Output of a DFT surrogate (not simulated directly):

Within ML-r²SCAN, HfGa2O5 [P21/c] (at 300 K) is found to have a lattice thermal conductivity without isotope scattering of 4.8 W/(m·K). Sr2ZnPN [R-3, #148] (temperature: 300) was studied in ML-r²SCAN, where its κ_L (avg., isotopically pure, 300 K, r2SCAN-BTE) equals 4.4 W/(m·K). Fr2Zn2Bi2Mg11F34 [P-1, #2] (temperature: 300) was studied in ML-r²SCAN, where its κ_L (avg., isotopically pure, 300 K, r2SCAN-BTE) equals 1.75 W/(m·K). Within ML-r²SCAN, NiLa2O4 [Fd-3m, #227] (temperature: 300) is found to have a κ_L (avg., isotopically pure, 300 K, r2SCAN-BTE) of 4.0 W/(m·K). Si3As4 [P-43m, #215] was studied in ML-r²SCAN+rVV10, where its κ_L (avg., isotopically pure, 300 K, r2SCAN-BTE) equals 22.1 W/(m·K). Within ML-r²SCAN, C17H20N2O [P1] (at 300 K) is found to have a lattice thermal conductivity without isotope scattering of 1.55 W/(m·K). AgGaPtO4 [I-4] (at 300 K) was studied in ML-r²SCAN, where its lattice thermal conductivity without isotope scattering equals 4.3 W/(m·K). Within ML-r²SCAN, Mg2AgTePS3 [P-1, #2] (at a temperature of 300 K) is found to have a lattice thermal conductivity without isotope scattering of 1.07 W/(m·K). Rb2Ca4Al2As2P4O21 [P-1, #2] was studied in ML-r²SCAN, where its κ_L (avg., isotopically pure, 300 K, r2SCAN-BTE) equals 1.56 W/(m·K). Ba2CaGa2P4 [C2/m, #12] (at a temperature of 300 K) was studied in ML-r²SCAN+rVV10, where its lattice thermal conductivity without isotope scattering equals 3.02 W/(m·K). CdAl2SiAs4 [I-4, #82] was studied in ML-r²SCAN+rVV10, where its κ_L (avg., isotopically pure, 300 K, r2SCAN-BTE) equals 15.3 W/(m·K). Within ML-r²SCAN, CdH2 [I-42d, #122] (temperature: 300) is found to have a κ_L (avg., isotopically pure, 300 K, r2SCAN-BTE) of 4.1 W/(m·K). NiMg30AlO32 [P4/mmm, #123] (at a temperature of 300 K) was studied in ML-r²SCAN, where its lattice thermal conductivity without isotope scattering equals 27.3 W/(m·K). Within ML-r²SCAN, Sr3Ti2O7 [Fmm2, #42] (at a temperature of 300 K) is found to have a lattice thermal conductivity without isotope scattering of 4.0 W/(m·K). Within ML-r²SCAN, Zn3Si4Ge5N14 [C2/c, #15] (temperature: 300) is found to have a κ_L (avg., isotopically pure, 300 K, r2SCAN-BTE) of 36 W/(m·K). tungsten ditelluride (WTe2) [P-6m2, #187] was studied in ML-r²SCAN+rVV10, where its κ_L (avg., isotopically pure, 300 K, r2SCAN-BTE) equals 19.6 W/(m·K). Ca2ZrMoO6 [P21/c] (at 300 K) was studied in ML-r²SCAN+U, where its lattice thermal conductivity without isotope scattering equals 5.4 W/(m·K). NiIn2Se4 [P1, #1] (at a temperature of 300 K) was studied in ML-r²SCAN+rVV10, where its lattice thermal conductivity without isotope scattering equals 2.25 W/(m·K). BaZr21CoCuPoO32 [P312] (at 300 K) was studied in ML-r²SCAN, where its lattice thermal conductivity without isotope scattering equals 3.03 W/(m·K). K2NHS2O7 [P2_1/c, #14] was studied in ML-r²SCAN, where its κ_L (avg., isotopically pure, 300 K, r2SCAN-BTE) equals 0.78 W/(m·K). SrZn2P2 [P-3m1] was studied in ML-r²SCAN+rVV10, where its κ_L (avg., isotopically pure, 300 K, r2SCAN-BTE) equals 8.0 W/(m·K). Rh5Ir3O12 [R3, #146] was studied in ML-r²SCAN, where its κ_L (avg., isotopically pure, 300 K, r2SCAN-BTE) equals 41 W/(m·K). Rb2KMg3H9 [P6_3/mmc, #194] was studied in ML-r²SCAN, where its κ_L (avg., isotopically pure, 300 K, r2SCAN-BTE) equals 4.9 W/(m·K). Within ML-r²SCAN, BiLa2Ga3O9 [P4_2/ncm, #138] (temperature: 300) is found to have a κ_L (avg., isotopically pure, 300 K, r2SCAN-BTE) of 2.70 W/(m·K).